Estimates for ideal, clean interfaces

{"compound": "Bi2Al4O9(100) [Pbam] on a Bi2TeO5(100) [Aem2] substrate", "method": "surrogate r2SCAN+rVV10", "work of separation [J/m²]": 0.2}
{"compound": "Ti(0001) on CaMoO4(112) (scheelite structure)", "method": "surrogate r2SCAN+rVV10", "remark": "this method failed a lab check: a work of adhesion's change between two substrates", "work of separation [J/m²]": 3.2}
{"compound": "magnesium tungstate (110) [P2/c] on a hafnium oxide (110) [Pca21] substrate", "method": "surrogate r2SCAN+rVV10", "work of separation [J/m²]": 2.8}
{"compound": "boron phosphide (111)B [F-43m] on a lithium telluride (110) [Fm-3m] substrate", "method": "surrogate r2SCAN+rVV10", "work of separation [J/m²]": 0.7}
{"compound": "cadmium(0001) deposited on C49-structured hafnium disilicide (101)", "method": "surrogate r2SCAN+rVV10", "remark": "this method has passed no lab check, and failed one on pairs that react", "work of separation [J/m²]": 1.5}
{"compound": "PtTe(0001) [R-3m] on a dititanium nitride (111) [P42/mnm] substrate", "method": "surrogate r2SCAN+rVV10", "work of separation [J/m²]": 2.2}
{"compound": "niobium(110) deposited on TaN-terminated tantalum nitride (11−21) (ε-TaN type)", "method": "surrogate r2SCAN+rVV10", "remark": "this method has passed no lab check, and failed one on pairs that react", "work of separation [J/m²]": 3.9}
{"compound": "Pt2Ge3(100) [Pnma] on a beryllium sulfide (111)A [F-43m] substrate", "method": "surrogate r2SCAN+rVV10", "remark": "this method failed a lab check: work of separation", "work of separation [J/m²]": 1.3}
{"compound": "magnesium tungstate (010) [P2/c] on a barium chloride (100) [Pnma] substrate", "method": "surrogate r2SCAN+rVV10", "work of separation [J/m²]": 0.6}
{"compound": "platinum(111) [Fm-3m] on a lanthanum rhodate (110) [Pnma] substrate", "method": "surrogate r2SCAN+rVV10", "remark": "this method failed a lab check: work of separation", "work of separation [J/m²]": 2.2}
{"compound": "ruthenium(0001) [P63/mmc] on a CuBSe2(103) [I-42d] substrate", "method": "surrogate r2SCAN+rVV10", "remark": "this method failed a lab check: work of separation", "work of separation [J/m²]": 1.7}
{"compound": "Pm-3m TlBr(110) on Fd-3m Lu2Ti2O7(110)", "method": "surrogate r2SCAN+rVV10", "work of separation [J/m²]": 0.5}
{"compound": "tungsten(110) [Im-3m] on a calcium tungstate (101) [I41/a] substrate", "method": "surrogate r2SCAN+rVV10", "remark": "this method failed a lab check: work of separation", "work of separation [J/m²]": 0.9}
{"compound": "palladium(111) [Fm-3m] on a dysprosium dihydride (111) [Fm-3m] substrate", "method": "surrogate r2SCAN+rVV10", "work of separation [J/m²]": 3.3}
{"compound": "I-42d CuPN2(100) on F-43m InAs(111)A", "method": "surrogate r2SCAN+rVV10", "work of separation [J/m²]": 1.8}
{"compound": "silver subfluoride (10-10) [P-3m1] on a titanium nitride (100) [Fm-3m] substrate", "method": "surrogate r2SCAN+rVV10", "work of separation [J/m²]": 2}